About these data: all values are estimated by a machine-learned model of the named method and are neither calculated nor measured. Some random noise has been added.

With the estimated DFT-HSE06 functional, the E_bind for neutral defects (positive = bound) for the Pd_i-Ni_Mo associate in 2H-MoS2 works out to about 1.76 eV.
Estimated DFT-HSE06 predicts the binding energy E_b (neutral pair from neutral constituents, positive means attraction) for the Ta_Al–Cl_O center in rhombohedral lanthanum aluminium oxide (R-3c) to be -1.1 eV.
When a vacancy–chromium defect pair (V_O–Crᵢ) in zirconium(IV) silicate (I4₁/amd) is treated with estimated DFT-HSE06, the E_b (neutral defects, positive means attraction) is 2.64 eV.
Result for a substitutional P impurity at the O site complexed with a substitutional Ni impurity at the Zr site in monoclinic O$_2$Zr, estimated DFT-HSE06 level, pairing energy for neutral defects (energy cost of separating the pair): 3.8 eV.
The estimated DFT-HSE06 number for the E_b for neutral defects (energy released on pairing) of Bi on the Hf site paired with a Mn interstitial defect in m-HfO₂ is about 1.59 eV.
Using estimated DFT-HSE06, we find that the pair binding energy (neutral pair from neutral constituents, positive means attraction) for the antimony-palladium pair (Sb_N–Pd_i) in h-BN is 1.5 eV.
Using estimated DFT-HSE06, we find that the E_b (positive if bound) for neutral pair from neutral constituents for hafnium on a lattice site next to vanadium on a lattice site in cubic C (Fd-3m) is about 2.35 eV.
For the pairing energy for neutral defects (positive if bound) for P on O's site next to interstitial vanadium in alpha-quartz GeO2 (P3121), the estimated DFT-HSE06 value is 3.5 eV.
Applied to As on S's site next to interstitial Zn in zinc-blende ZnS (F-43m), estimated DFT-HSE06 gives the binding energy (positive if they attract) (between neutral defects) as 3.7 eV.
Entry for a rhenium substitutional on nitrogen paired with interstitial aluminum in sinoite (disilicon dinitride oxide): estimated DFT-HSE06 binding energy (positive if they attract) (between neutral defects) = 4.25 eV.
Result for a vacancy of S next to Mg on Zn's site in zinc-blende ZnS (F-43m), estimated DFT-HSE06 level, pair binding energy for neutral pair from neutral constituents (> 0 is attractive): 1.0 eV.
The estimated DFT-HSE06 result for the binding energy (positive if they attract) (between neutral defects) of the Al interstitial paired with Sc at the Si position in alpha-quartz SiO2 (P3221) is 7.9 eV.
Estimated DFT-HSE06 predicts the binding energy for neutral pair from neutral constituents (energy released on pairing) for Pd on Al's site next to Si on La's site in rhombohedral LaAlO3 (R-3c) to be 1.2 eV.
For the tellurium–silicon complex (Te_O–Si_O) in monoclinic Ga2O3, estimated DFT-HSE06 gives the binding energy of the complex for neutral pair from neutral constituents (positive if bound) as -0.41 eV.
In the case of a complex of rhenium substituting for Te and a single titanium adatom at nearest-neighbour separation in 1L MoTe₂, the neutral complex binding energy from estimated DFT-HSE06 is 2.5 eV.
Within estimated DFT-HSE06, the complex binding energy (energy released on pairing) for neutral defects for a pair made of interstitial C and a Hf substitutional (C(i)–Hf(C)) in cubic C (Fd-3m) comes to 1.8 eV.
The binding energy for neutral pair from neutral constituents (positive if bound) for the P_Hf-V_O complex in ferroelectric orthorhombic HfO2, according to estimated DFT-HSE06, is about 1.2 eV.
The estimated DFT-HSE06 prediction for the binding energy E$_{b}$ (energy released on pairing) for neutral pair from neutral constituents of a chlorine–sulfur defect pair (Cl$_{\mathrm{O}}$–S$_{\mathrm{O}}$) in cuprite (cuprous oxide) is -0.3 eV.
